Estimated by a model fitted to DFT

Si2N2O (Cmc21), vanadium migration by the interstitial mechanism, orthorhombic, charge 0 by ML-r2SCAN meta-GGA -> migration barrier 0.59 eV
α-quartz GeO2 (P3121), Si on O's site next to interstitial C by estimated HSE06 hybrid DFT -> association energy (energy released on pairing) for Si_O^{0} + C_i^{+2} → (Si_O-C_i)^{+2} 2.81 eV
zircon (ZrSiO4), H_i–Co_i pair by ML-HSE06 hybrid DFT (remark: shallow levels aren't counted) -> ε(+2/+3) − E_v 2.35 eV
ferroelectric orthorhombic hafnia, Si_O–Si_Hf pair by estimated HSE06 hybrid DFT -> association energy (energy released on pairing) for neutral defects 2.41 eV
zinc-blende GaAs (F-43m), Cd on Ga's site next to Mg on Ga's site by ML-predicted HSE06 hybrid DFT (remark: shallow levels aren't counted) -> ε(-1/0) − E_v 0.03 eV
cadmium telluride (CdTe) (F-43m, no. 216), Ti interstitial migration, zinc-blende, neutral by ML-estimated r2SCAN meta-GGA -> migration barrier 0.89 eV
GaP (F-43m), Co migration by the interstitial mechanism, zinc-blende, charge 0 by estimated HSE06 hybrid DFT -> migration barrier 0.44 eV
magnesium oxide (MgO) (Fm-3m, no. 225), Ti_Mg–S_O pair by ML-estimated HSE06 hybrid DFT -> association energy (energy released on pairing) for neutral defects 0.45 eV
2H-tungsten diselenide, Li_i–Zn_W pair by ML-HSE06 hybrid DFT (remark: shallow levels aren't counted) -> ε(-3/-2) − E_v 1.11 eV
alpha-Al2O3 (R-3c), Li on Al's site next to N on O's site by estimated HSE06 hybrid DFT (remark: shallow levels aren't counted) -> ε(+2/+3) − E_v 1.08 eV
IGZO (InGaZnO4) (P2/m, no. 10), Zr_Ga–Mg_In pair, alloy with ordered site occupancy by estimated HSE06 hybrid DFT -> association energy (energy released on pairing) for Mg_In^{-1} + Zr_Ga^{+1} → (Mg_In-Zr_Ga)^{0} 0.42 eV
tetragonal STO (I4/mcm, no. 140), Fe_Ti–Ca_Sr pair by ML-predicted HSE06 hybrid DFT -> association energy (energy released on pairing) for neutral defects -0.04 eV
zinc selenide (ZnSe) (F-43m, no. 216), migration of the Ge_Zn–V_Zn pair, zinc-blende, neutral by estimated HSE06 hybrid DFT -> migration barrier 1.81 eV
zinc-blende InP (F-43m), C on P's site next to Ta on In's site by ML-estimated HSE06 hybrid DFT (remark: shallow levels aren't counted) -> ε(0/+1) − E_v 1.31 eV
yttrium oxyfluoride (YOF) (R-3m, no. 166), Ca interstitial migration, rhombohedral, +2 charge state by ML-r2SCAN meta-GGA -> migration barrier 1.92 eV
bixbyite indium(III) oxide (Ia-3, no. 206), P_In–C_O pair by ML-HSE06 hybrid DFT -> association energy (energy released on pairing) for C_O^{+2} + P_In^{0} → (C_O-P_In)^{+2} 2.96 eV
4H-SiC (P63mc), In on C's site next to O on Si's site by ML-predicted HSE06 hybrid DFT (remark: shallow levels aren't counted) -> ε(-1/0) − E_v 1.99 eV
CuAu-I ordered In0.5Ga0.5As, Cu_Ga–Be_Ga pair, alloy with ordered site occupancy by surrogate HSE06 hybrid DFT -> association energy (energy released on pairing) for Fermi energy at the conduction band edge -0.56 eV
anatase titanium dioxide, Ti_O–Re_Ti pair by surrogate HSE06 hybrid DFT (remark: shallow levels aren't counted) -> ε(+1/+2) − E_v 3.12 eV
silica (SiO2) (P3_221, no. 154), migration of the Se_O–V_O pair, α-quartz, +2 charge state by estimated r2SCAN meta-GGA -> migration barrier 3.84 eV
monoclinic ZrO2 (P21/c), Cl on O's site next to interstitial C by ML-HSE06 hybrid DFT -> association energy (energy released on pairing) for Cl_O^{+1} + C_i^{+1} → (Cl_O-C_i)^{+2} -0.06 eV
diamond cubic silicon (Fd-3m, no. 227), Mg_Si–Ga_Si pair by ML-estimated HSE06 hybrid DFT -> association energy (energy released on pairing) for neutral defects 1.35 eV
germanium-I, H_i–Te_Ge pair by ML-predicted HSE06 hybrid DFT -> association energy (energy released on pairing) for Te_Ge^{+2} + H_i^{-1} → (Te_Ge-H_i)^{+1} 1.3 eV
hexagonal gallium nitride, O_N–Nb_Ga pair by ML-predicted HSE06 hybrid DFT -> association energy (energy released on pairing) for Fermi energy at the valence band edge -1.28 eV